Surrogate-model predictions

crystal  method  remark  work of separation [J m-2]
Sr$_3$SnO(110)/Th(100) interface  estimated r2SCAN+rVV10  -  0.8
α-W(111)/GaP(111)B interface  estimated r2SCAN+rVV10  this method failed a lab check: work of separation  3.6
FeNi(001)/Nb$_2$Se(001) interface  estimated r2SCAN+rVV10  -  2.2
Pb$_2$OClF(010)/InGaAs$_2$(001) [zincblende (100)] interface  estimated r2SCAN+rVV10  -  0.5
Ba(110)/fluorite-structured NiSi$_2$(110) stack  estimated r2SCAN+rVV10  this method has passed no lab check, and failed one on pairs that react  1.9
LiBr(100)/LaSeF(10-10) interface  estimated r2SCAN+rVV10  -  0.4
MoP(10-10)/La$_3$TaO$_7$(110) interface  estimated r2SCAN+rVV10  this method failed a lab check: work of separation  1.3
LuMg(100)/YGa$_2$(0001) interface  estimated r2SCAN+rVV10  -  3